Estimates, from a fitted model

# ML-estimated average volume per atom [Å^3]
Bi2AsSe2 is 27
AgAsH5O7Yb is 10.6
NaTiAsO5 is 12.6
KB6H4O2I6 is 23
CF4H4O3 is 10.1
NdAg3P2O8 is 13.2
Si2H3C2Br5 is 22
Ag2F6P [P-1, No. 2] is 14.1